crystal; symmetry; system; functional; remark; result
tetragonal NbRu(101)/titanium dioxide (101) (P42/mnm) stack; -; -; ML-r²SCAN+rVV10 with HSE06 band edges; this method failed a lab check; electron barrier 0.53 eV
film of crystalline TaSrC2 on a-ZrO2; -; -; ML-r²SCAN; a learned potential made the glass; unrelaxed work of separation 3.22 J/m²
Zr3Ag; I-4; (110) surface; ML-r²SCAN; -; surface energy 1.64 J/m2
a-Ge0.55Zr0.24Mg0.14Ta0.07O1.895; -; -; ML-r²SCAN with HSE06's shift; "a learned potential made the glass; this method failed a lab check"; estimated Tauc gap 4.98 eV
bilayer CuC3NH4I; -; -; ML-r²SCAN+rVV10; this method failed a lab check; work of separation 0.224 J/m²
CoPdP2O7; C2; -; ML-r²SCAN+U; -; estimated band gap 1.20 eV
Zn0.25Cd0.75Se0.3125Te0.6875/HgCdTe (Hg fraction 0.125) heterostructure, (001) orientation, at the in-plane lattice constant of CdTe; -; -; ML-HSE06+SOC; this method failed a lab check; hole barrier from the first layer into the second -0.08 eV
MoRe2Sc; Fm-3m; (100) surface; ML-r²SCAN; -; surface energy 2.83 J/m2